Estimated by a model fitted to DFT

According to ML-estimated HSE, As on O's site next to Ta on Hf's site in monoclinic HfO2 in P21/c has a pair binding energy (As_O¹⁺ + Ta_Hf¹⁺ ⇌ (As_O–Ta_Hf)²⁺, > 0 is attractive) of 0.16 eV.
According to ML-predicted HSE, the As-Si pair (As_C–Si_C) in 4H-carborundum has a pair binding energy (EF at the CBM, > 0 is attractive) of -0.07 eV.